Surrogate-model predictions for possibly hypothetical materials (not simulated directly)

ML-r²SCAN run on HfZr₂TaZn₈ [R3̄m] finished: ΔEf = -0.27 eV atom⁻¹
ML-r2SCAN with HSE06 band edges run on Mn2Zn3Cd6Hg4Se5S10 [Cmc21], S vacancy, in the growth that favours it most (remark: further charges may be stable) finished: defect formation energy E^f for a mid-gap Fermi level = 1.43 eV
ML-r2SCAN+rVV10 run on 1L palladium diselenide in contact with Cu₃Au (111) finished: unrelaxed W_sep = 1.46 J/m²
ML-r²SCAN run on nickel arsenide/AlGaN₂ (101̄0) metal-semiconductor junction finished: interface energy = 1.87 J/m²
ML-r²SCAN run on PtPd₇S₂ [I4/mmm] finished: modulus of rigidity = 35.8 GPa
ML-r²SCAN run on CsHgRhF₆ [P312] finished: low-frequency dielectric constant = 6.40
ML-r²SCAN run on Y₃Ti₂Te₄S [Pnnm], neutral sulfur monovacancy (VS), S-rich finished: ΔEf = 4.74 eV
ML-r2SCAN+rVV10 run on Rb₂PbMg₂Se₄ [C2/m] finished: effective mass of holes = 1.21 mₑ